Machine-learning estimates for known or invented materials

orthorhombic Zn3SSe2 (No. 29) / ML-r2SCAN and r2SCAN+rVV10 / highest polar longitudinal optical phonon frequency: 327 cm^-1